Estimates for ideal, clean interfaces

ML-predicted r2SCAN+rVV10 run on I4/m Nb5Te4(100) on R-3m LiPb(01-12) finished: work of separation (WoS) = 0.36 J m-2
ML-predicted r2SCAN+rVV10 run on WB (001)/InTaO₄ (010) interface (remark: this method failed a lab check: work of separation) finished: work of separation (WoS) = 1.68 J m-2
ML-predicted r2SCAN+rVV10 run on GaSe (0001) [P6₃/mmc]/RbLaS₂ (0001) interface finished: work of separation (WoS) = 0.14 J m-2
ML-predicted r2SCAN+rVV10 run on P63/mmc Ta2AlC(0001) on Pm-3m TbHg(111) finished: work of separation (WoS) = 3.33 J m-2
ML-predicted r2SCAN+rVV10 run on NiB (110)/MoN (10-11) interface finished: work of separation (WoS) = 3.78 J m-2
ML-predicted r2SCAN+rVV10 run on Cu3Au(111) on AlF3(01−12) (rhombohedral trifluoride structure) (remark: this method failed a lab check: a work of adhesion's change between two substrates) finished: interfacial cleavage energy = 0.38 J m-2
ML-predicted r2SCAN+rVV10 run on Zr (0001)/Ta₂Se (001) interface finished: work of separation (WoS) = 1.96 J m-2
ML-predicted r2SCAN+rVV10 run on Pt (110)/Re (0001) interface finished: work of separation (WoS) = 4.61 J m-2
ML-predicted r2SCAN+rVV10 run on TiN (100)/YPd₃ (111) interface finished: work of separation (WoS) = 1.96 J m-2
ML-predicted r2SCAN+rVV10 run on Au (100)/SnSe (010) [Cmcm] interface (remark: this method failed a lab check: work of separation) finished: work of separation (WoS) = 1.23 J m-2
ML-predicted r2SCAN+rVV10 run on C2/m TaAs2(20-1) on P6/mmm YbSi2(11-21) finished: work of separation (WoS) = 1.63 J m-2
ML-predicted r2SCAN+rVV10 run on BaZnOS (010)/RbLaS₂ (10-14) interface finished: work of separation (WoS) = 0.42 J m-2